Surrogate-model predictions for materials that may not exist (not first-principles results)

compound  symmetry  system  theory  RPBE adsorption energy of H [eV]
TbAgPb  P63mc  (0001) surface  ML-RPBE  -0.55